Machine-learning estimates, not calculations

Interstitial Co next to interstitial Cu in bulk hexagonal BN was studied in estimated HSE06, where its pair binding energy (Co_i(+2) + Cu_i(+2) → Co_i–Cu_i(+4)) equals -2.15 eV.